| Compound | Space group | Method | Result |
|---|---|---|---|
| BeTiO3 (beryllium titanate) | R-3c | ML-r2SCAN, quasi-harmonic to first order | r²SCAN orientation-averaged coefficient of linear thermal expansion at 300 K 6.6 10⁻⁶/K |
| Y3Au2Zn | P4/mmm | ML-r2SCAN, quasi-harmonic to first order | r²SCAN orientation-averaged coefficient of linear thermal expansion at 300 K 13.4 10⁻⁶/K |
| Ga2S3 (gallium(III) sulfide) | R-3c | ML-r2SCAN, quasi-harmonic to first order | r²SCAN orientation-averaged coefficient of linear thermal expansion at 300 K 12.2 10⁻⁶/K |
| Ba3In4Sn3O14 | R3c | ML-r²SCAN | average linear thermal expansion coefficient at 300 K 9.2 10⁻⁶/K |
| Ga16BiBa15 | I-43m | ML-r2SCAN+rVV10, quasi-harmonic to first order | r²SCAN orientation-averaged coefficient of linear thermal expansion at 300 K 17.0 10⁻⁶/K |
| Mo3AlZn4 | Pmmm | ML-r²SCAN | average linear thermal expansion coefficient at 300 K 10.0 10⁻⁶/K |
| H37C28NO6 | P-1 | ML-r²SCAN | average linear thermal expansion coefficient at 300 K 24.8 10⁻⁶/K |
| Hf3ZrTa2Al2 | Pmmm | ML-r2SCAN, quasi-harmonic to first order | r²SCAN orientation-averaged coefficient of linear thermal expansion at 300 K 7.1 10⁻⁶/K |
| Ni2W3Si | Fd-3m | ML-r²SCAN | average linear thermal expansion coefficient at 300 K 6.4 10⁻⁶/K |
| Cs2AcNpSe4 | P2/m | ML-r2SCAN+rVV10 | average linear thermal expansion coefficient at 300 K 14.1 10⁻⁶/K |
| Sr3(AsO4)2 | R-3m | ML-r2SCAN, quasi-harmonic to first order | r²SCAN orientation-averaged coefficient of linear thermal expansion at 300 K 16.0 10⁻⁶/K |
| Fr2AlAsO6 | I-42d | ML-r2SCAN, quasi-harmonic to first order | r²SCAN orientation-averaged coefficient of linear thermal expansion at 300 K 14.3 10⁻⁶/K |
| CaMnO2 | P-421m | ML-r2SCAN+U | average linear thermal expansion coefficient at 300 K 10.5 10⁻⁶/K |
| CoZrO3 | Pnma | ML-r²SCAN | average linear thermal expansion coefficient at 300 K 8.9 10⁻⁶/K |
| Rh2MoO6 | P63mc | ML-r²SCAN | average linear thermal expansion coefficient at 300 K 5.0 10⁻⁶/K |
| MgCdO2 | R3m | ML-r2SCAN+rVV10 | average linear thermal expansion coefficient at 300 K 3.9 10⁻⁶/K |
| Zr2Rh6Ni | Fm-3m | ML-r2SCAN, quasi-harmonic to first order | r²SCAN orientation-averaged coefficient of linear thermal expansion at 300 K 8.7 10⁻⁶/K |
| Na3ScNp2S6 | C2/m | ML-r²SCAN | average linear thermal expansion coefficient at 300 K 16.5 10⁻⁶/K |
| SnGe | P213 | ML-r²SCAN | average linear thermal expansion coefficient at 300 K 8.8 10⁻⁶/K |
| Pb2ThSnO6 | P4mm | ML-r²SCAN | average linear thermal expansion coefficient at 300 K 5.6 10⁻⁶/K |
| Zn8Se7O | F-43m | ML-r²SCAN | average linear thermal expansion coefficient at 300 K 7.7 10⁻⁶/K |
| La2Y4Ge3O15 | Cc | ML-r2SCAN, quasi-harmonic to first order | r²SCAN orientation-averaged coefficient of linear thermal expansion at 300 K 8.0 10⁻⁶/K |
| RhVZn | Cmcm | ML-r2SCAN, quasi-harmonic to first order | r²SCAN orientation-averaged coefficient of linear thermal expansion at 300 K 10.4 10⁻⁶/K |
| Cu2CoSnO4 | P2/m | ML-r2SCAN, quasi-harmonic to first order | r²SCAN orientation-averaged coefficient of linear thermal expansion at 300 K 5.8 10⁻⁶/K |
| AgSc2AsTe2 | R-3m | ML-r2SCAN+rVV10, quasi-harmonic to first order | r²SCAN orientation-averaged coefficient of linear thermal expansion at 300 K 15.8 10⁻⁶/K |
| TaAl2Ge | I4/mmm | ML-r2SCAN, quasi-harmonic to first order | r²SCAN orientation-averaged coefficient of linear thermal expansion at 300 K 11.5 10⁻⁶/K |
| Os11IrSn12 | P1 | ML-r2SCAN, quasi-harmonic to first order | r²SCAN orientation-averaged coefficient of linear thermal expansion at 300 K 6.5 10⁻⁶/K |
| thoreaulite (SnTa2O6) | - | ML-r²SCAN | average linear thermal expansion coefficient at 300 K 4.7 10⁻⁶/K |
| BaAgAs | P63/mmc | ML-r²SCAN | average linear thermal expansion coefficient at 300 K 15.0 10⁻⁶/K |
| Ni2Ga2O5 | I212121 | ML-r²SCAN | average linear thermal expansion coefficient at 300 K 6.1 10⁻⁶/K |
| Cr3Pd12Al | P4/mmm | ML-r²SCAN | average linear thermal expansion coefficient at 300 K 12.3 10⁻⁶/K |
| ZnBe2S3 | Cmc21 | ML-r2SCAN, quasi-harmonic to first order | r²SCAN orientation-averaged coefficient of linear thermal expansion at 300 K 7.3 10⁻⁶/K |